These calculated values have been blurred a little, so none is exact

Crystal, Symmetry, System, Theory, Remark, Result
polar orthorhombic hafnium(IV) oxide, Pca21, Zr_Hf-Al_Hf pair, approximate HSE06 hybrid DFT, -, (-/0) thermodynamic transition level above the valence band edge 1.51 eV
theta-aluminum(III) oxide, -, V_O-V_Al pair, approximate HSE06 hybrid DFT, -, (-/0) thermodynamic transition level above the valence band edge 1.88 eV
monoclinic gallium sesquioxide, -, Li_Ga-Cl_O pair, approximate HSE06 hybrid DFT, the host may rearrange around Cl_O–Li_Ga(+2), (+/2+) thermodynamic transition level above the valence band edge 0.92 eV
HfZrO4, Pc, "Al on Zr's site next to Ta on Hf's site, an ordered alloy", approximate HSE06 hybrid DFT, some electrons of Al_Zr–Ta_Hf(-3) may be the host's own; some electrons of Al_Zr–Ta_Hf(-4) may be the host's own, (4-/3-) thermodynamic transition level above the valence band edge 5.46 eV